Estimates, from a fitted model

Columns: ML-estimated tensile modulus [gigapascals]; ML-estimated highest phonon frequency [cm⁻¹]
C<sub>7</sub>Si<sub>6</sub> | 455 920
In<sub>6</sub>As | 33.9 150
Fe<sub>2</sub>BaSi<sub>2</sub> | 118 400
hexagonal Ta<sub>0.96</sub>Mn<sub>2.04</sub> (P6<sub>3</sub>/mmc, No. 194) | 260 340
Y<sub>2</sub>C<sub>2</sub>O<sub>7</sub> | 140 1600
Ta<sub>0.56</sub>Nb<sub>0.44</sub>Al | 219 410
Gd<sub>3</sub>B<sub>20</sub> | 228 1300
Ba<sub>1.7</sub>Sr<sub>0.3</sub>YCo<sub>3</sub>O<sub>7</sub> | 156 620